Predictions of a model fitted to DFT for materials that may not exist

Compound	Symmetry	Functional	Remark	Result
Ni49Ti32Zr19 glass (at.%)	-	ML-DFT-r2SCAN	a learned potential made the glass; the modulus is about 15% above a fully relaxed glass's	Young's modulus 99 GPa
Al2Sc2O7	#227	ML-DFT-HSE06	-	predicted band gap 1.60 eV
Sc2Rh5ZnSi2	P21/m	ML-DFT-r2SCAN	-	formation energy -0.97 eV per atom
Cs5CuO2Te	#123	ML-r2SCAN+rVV10	-	mean electron effective mass 0.72 electron masses
YH2(111)/CdAs2(100) interface, lattice match 2	-	ML-r2SCAN+rVV10 with HSE06 band edges	this method failed a lab check	electron barrier 0.00 eV
Li3Cu2Al5Se10	#122	ML-r2SCAN, without spin-orbit coupling, over all directions	-	mean electron effective mass 0.266 electron masses
LiScMgAs2	#156	ML-DFT-HSE06	-	predicted band gap 0.89 eV
FeP2(010) on top of trigonal La2O3(0001), lattice match 3	-	ML-r2SCAN+rVV10 with HSE06 band edges	-	valence offset (film less substrate) 1.63 eV